Estimates, from a fitted model

Exercise 4. Use the fact that the ML-estimated band-gap energy of Ibam Tl2Cu1.94Ag0.06SnS4 is 1.39 electronvolts. Exercise 4. Use the fact that the ML-estimated band-gap energy of Pmn21 HoMg2VP4 is 1.03 electronvolts. Exercise 4. Use the fact that the ML-estimated band-gap energy of AgIn0.98Sn0.02O2 is 2.77 electronvolts. Exercise 4. Use the fact that the ML-estimated band-gap energy of Na2ZnGe1.8Si0.2S6 is 3.28 electronvolts. Exercise 4. Use the fact that the ML-estimated band-gap energy of TlGdS2 is 2.18 electronvolts. Exercise 4. Use the fact that the ML-estimated band-gap energy of BaIn2SnS6 is 2.15 electronvolts. Exercise 4. Use the fact that the ML-estimated band-gap energy of AgZnBO3 is 2.55 electronvolts. Exercise 4. Use the fact that the ML-estimated band-gap energy of Pr2Zr2O5S2 (I4/mmm, tetragonal) is 3.40 electronvolts. Exercise 4. Use the fact that the ML-estimated band-gap energy of Ga1.95ZnIn0.05S4 is 3.54 electronvolts. Exercise 4. Use the fact that the ML-estimated band-gap energy of KCd3.96Hg0.04Ga5Se12 is 2.06 electronvolts. Exercise 4. Use the fact that the ML-estimated band-gap energy of Yb0.5Lu0.5I3 is 3.23 electronvolts. Exercise 4. Use the fact that the ML-estimated band-gap energy of K0.25Li0.75LaTe4O10 (P4_2/nbc, tetragonal) is 3.77 electronvolts. Exercise 4. Use the fact that the ML-estimated band-gap energy of CoO3 is 1.33 electronvolts. Exercise 4. Use the fact that the ML-estimated band-gap energy of RbCrSe2O6 is 3.24 electronvolts. Exercise 4. Use the fact that the ML-estimated band-gap energy of YAsSe2O8 (Aem2, orthorhombic) is 5.53 electronvolts. Exercise 4. Use the fact that the ML-estimated band-gap energy of Bi2Se1.91Te1.09 is 0.32 electronvolts.